Estimates, from a fitted model

# ML-estimated a-axis lattice constant [Å]; ML-estimated volume per atom V₀ [Å³]
YbCe4Cd (F-43m): 9.63 34.9
CrHfNb (Im-3m): 4.625 17.49
LuFe4In8 intermetallic (I4/mmm): 8.70 19.21
Te4Tl2Zn (I-4): 7.09 32.7
dysprosium aluminum carbide DyAl3C3 (P63/mmc): 3.448 12.47
TmGa3Ni intermetallic (Pm-3m): 4.420 16.74
FeSiNb3O11 (R-3c): 7.33 12.40
LaPd2Pb intermetallic (Fm-3m): 6.38 21.8
Sr2NiCs2(SeO)2 (I4/mmm): 5.197 27.0
AgNi2Ge (Fm-3m): 5.727 12.89
SrRh2Au20 intermetallic (Fd-3m): 9.08 17.51
EuBaBi (P63/mmc): 5.569 40.4
cesium silver lanthanum chloride Cs2AgLaCl6 (Fm-3m): 11.62 32.5
cobalt aluminum oxide Co2AlO (P63/mmc): 4.126 10.29
lithium nickel silicide LiNi2Si (Fm-3m): 5.624 10.62